Q: What does ML-HSE06 give for a (0 1 0) slab of cupric selenate (P21/m, #11) (from the bulk band edges)?
A: The VBM depth below vacuum is 9.36 eV.